ML estimates for real and hypothetical materials (not simulated directly).

V₂Cr₆Mn [C2/m] by ML-r2SCAN -> modulus of rigidity (G) 90 GPa
LaRh₂As [Pnma] by ML-r²SCAN+rVV10 -> modulus of rigidity (G) 42.4 GPa
interface of β-(Al₀.₆₂₅Ga₀.₃₇₅)₂O₃ with β-(In₀.₁₂₅Ga₀.₈₇₅)₂O₃, strained to β-Al₀.₇₅In₀.₅Ga₀.₇₅O₃ (001) by an ML model of a dielectric-dependent hybrid + SOC (remark: this method failed a lab check) -> CBO (second layer relative to the first layer) -1.17 eV
Cr₂Pd₄Au₃ [C2/m] by ML-r²SCAN+rVV10 -> ΔE_f -0.17 eV atom⁻¹
C₆H₁₈Cl₂N₂O₂ [P1̄] by ML-r²SCAN+rVV10 -> m_e* 1.35 mₑ
Cd0.25Mg0.75S/GaAs0.6875Sb0.3125 on Ge0.9Sn0.1(110) by ML-HSE06 + SOC (remark: this method failed a lab check) -> VBO (first layer relative to the second layer) -2.45 eV
MgTiO₃(101̄4) with a CuPd(110) overlayer by ML-r²SCAN+rVV10 with HSE06 band edges -> Φ_Bn 1.49 eV
amorphous Si75Al20La5 oxide by ML-HSE06 (remark: a learned potential made the glass) -> predicted band gap including tail states 5.83 eV
La₄Ni₅Ag₂ [P3m1] by ML-r2SCAN -> electrical resistivity at 300 K 73 μΩ cm
ML arsenene/Ga(010) interface by ML-r²SCAN+rVV10 with HSE06 band edges (remark: this method failed a lab check) -> Φ_Bn 0.72 eV
ML phosphorene/Cr(110) interface by ML-r²SCAN+rVV10 -> unrelaxed work of adhesion 5.05 J m⁻²
Bi₆SeO₁₂ [R3̄], oxygen interstitial by ML-HSE06 (remark: further charges may be stable) -> ε(+1/0) − E_v 0.76 eV
Nb(110) on LiGaO2(100) (β-NaFeO2 structure) by ML-r²SCAN+rVV10 with HSE06 band edges -> Φ_Bn 0.94 eV
antiperovskite Ti₃InN(100) deposited on zircon-type TbVO₄(110) by ML-r²SCAN+rVV10 with HSE06 band edges (remark: this method failed a lab check; 4f levels left out) -> Φ_Bn 0.46 eV
Cd₂HgZn₂Se₅ [I4̄m2] by ML-r²SCAN+rVV10 -> r2SCAN-BTE orientationally averaged lattice thermal conductivity at 300 K in the isotopically pure limit 1.26 W/m·K
Ti₄Nb₃In(211) surface [Im3̄m] by ML-r2SCAN -> specific surface energy 2.04 J m⁻²
amorphous As27Se42Te31 by ML-r²SCAN with HSE06's shift (remark: a learned potential made the glass; this method failed a lab check) -> predicted Tauc band gap 1.00 eV
Rb₃ICl₂ [P3̄m1] by ML-HSE06 -> predicted energy band gap 4.92 eV
CsCaCuBr4 [P21/m] by ML-HSE06 -> predicted energy band gap 4.09 eV
4H-structured SiC(112̄0) with an Ir(111) overlayer by ML-r²SCAN+rVV10 with HSE06 band edges -> Φ_Bn 1.79 eV
LaGaZn₂ [F4̄3m] by ML-r2SCAN -> plasma frequency ω_p 3.90 eV
Mg₂TiSiN₄ [Pmn2₁], antisite silicon on the nitrogen sublattice by ML-r²SCAN with HSE06 band edges (remark: further charges may be stable) -> ε(+1/0) − E_v 2.06 eV
Zr6ScAs2Te3 [C2/m] by ML-r²SCAN+rVV10 -> plasma frequency ω_p 2.56 eV
Ag2GaAlSe4 [I-4], Ni on Al's site by ML-HSE06 (remark: further charges may be stable) -> ε(0/-1) − E_v 0.44 eV
GdW₂O₆N [C2/c] by ML-HSE06 -> electronic dielectric constant 3.68
LaGaGeRu₂WO₁₂ [P1̄] by ML-r²SCAN+rVV10 -> bulk modulus 176 GPa
AlIn gate electrode on amorphous SiO₂ by ML-r2SCAN (remark: a learned potential made the glass) -> unrelaxed W_sep 0.29 J m⁻²
In0.4375Al0.125Ga0.4375P/GaAs on GaAs(001) by ML-HSE06 + SOC (remark: this method failed a lab check) -> CBO (second layer relative to the first layer) -0.29 eV
Ni2AlSi [P21], (10-2) surface by an ML model of the study of adsorption in HSE06 (starting from r²SCAN's structures) -> H adsorption energy (HSE06) -0.42 eV
melt-quenched amorphous Te₁₇S₈₃ (at.%) by ML-r²SCAN+D3 (remark: a learned potential made the glass) -> formation energy per atom 0.08 eV atom⁻¹
Fe₄Co₃Si₂Ru₄W₃ [P3m1] by ML-r2SCAN -> electrical resistivity at 300 K 69 μΩ cm
CeAu₃Cr₇ [R3̄c] by ML-r2SCAN -> predicted energy band gap 0.00 eV